Machine-learning estimates, not calculations

We ran surrogate r2SCAN+rVV10 on orthorhombic PtGe₂(110) on a tetragonal Y₂BiO₂(001) substrate and found that its work of separation is 2.35 J/m². We ran surrogate r2SCAN+rVV10 on hexagonal Nb₂GaC(0001) on an orthorhombic Ti₆Ge₅(010) substrate and found that its work of separation is 4.23 J/m². When R3m Sb2TeSe2(0001) on Fm-3m Tl2PtCl6(111) is calculated with surrogate r2SCAN+rVV10, the work of separation is 0.36 J/m². We ran surrogate r2SCAN+rVV10 on Pnma MoGe2(001) on P4/mmm TiAl(101) and found that its work of separation is 3.4 J/m². When Pm-3m ScPd3(111) on P63/mmc Sm(0001) is calculated with surrogate r2SCAN+rVV10, the work of separation is 3.09 J/m². We ran surrogate r2SCAN+rVV10 on orthorhombic SiS₂(010) on a cubic ZnS(110) substrate and found that its work of separation is 0.18 J/m². We ran surrogate r2SCAN+rVV10 on Pnma SrCaGe(100) on P-3m1 Ba5Ta4O15(0001) and found that its work of separation is 1.07 J/m². When hexagonal Mg(0001) on an orthorhombic KCuO₂(110) substrate is calculated with surrogate r2SCAN+rVV10 (remark: this method failed a lab check: work of separation), the work of separation is 2.51 J/m². We ran surrogate r2SCAN+rVV10 on I41md TaP(101) on I4/mmm HfH2(101) and found that its work of separation is 2.92 J/m². We ran surrogate r2SCAN+rVV10 on cubic MgPd(110) on a tetragonal AcOBr(001) substrate (remark: this method failed a lab check: work of separation) and found that its work of separation is 0.25 J/m². When cubic Cs(110) on a cubic TbMg(100) substrate is calculated with surrogate r2SCAN+rVV10, the work of separation is 0.56 J/m². We ran surrogate r2SCAN+rVV10 on hexagonal Sc₅Si₃(0001) on a cubic ErMg(110) substrate and found that its work of separation is 2.25 J/m². We ran surrogate r2SCAN+rVV10 on Pt3Sn(111) on NaF(110) (rock salt structure) (remark: this method failed a lab check: a work of adhesion's change between two substrates) and found that its work of separation is 0.78 J/m². When orthorhombic TiSi(001) on an orthorhombic NiGe(011) substrate is calculated with surrogate r2SCAN+rVV10, the work of separation is 2.17 J/m². When Mg(0001) on WO2(100) (tugarinovite structure) is calculated with surrogate r2SCAN+rVV10 (remark: this method has passed no lab check, and failed one on pairs that react), the work of separation is 1.53 J/m². We ran surrogate r2SCAN+rVV10 on rhombohedral Sr₃P₂O₈(01-12) on an orthorhombic YAlO₃(001) substrate and found that its work of separation is 1.78 J/m². We ran surrogate r2SCAN+rVV10 on rhombohedral MgB₉N(0001) on an orthorhombic KO(111) substrate and found that its work of separation is 0.39 J/m². When tetragonal NbRu(101) on a cubic Cu(110) substrate is calculated with surrogate r2SCAN+rVV10, the work of separation is 3.8 J/m². We ran surrogate r2SCAN+rVV10 on orthorhombic ThSe₂(100) on a tetragonal Cu₂CdSnTe₄(001) substrate and found that its work of separation is 0.35 J/m². When cubic ErAs(100) on a tetragonal MoSi₂(101) substrate is calculated with surrogate r2SCAN+rVV10, the work of separation is 1.79 J/m². When hexagonal Ti(0001) on a monoclinic YTaO₄(010) substrate is calculated with surrogate r2SCAN+rVV10 (remark: this method failed a lab check: work of separation), the work of separation is 2.4 J/m². When Tl(0001) on a monoclinic tungsten trioxide-type WO₃(001) substrate is calculated with surrogate r2SCAN+rVV10 (remark: this method failed a lab check: a work of adhesion's change between two substrates), the work of separation is 0.67 J/m². We ran surrogate r2SCAN+rVV10 on P63/mmc Hf(10-11) on P6/mmm LaGa2(0001) and found that its work of separation is 3.18 J/m². When orthorhombic Ru₅Si₃(010) on a hexagonal SrAgP(10-12) substrate is calculated with surrogate r2SCAN+rVV10 (remark: this method failed a lab check: work of separation), the work of separation is 2.42 J/m².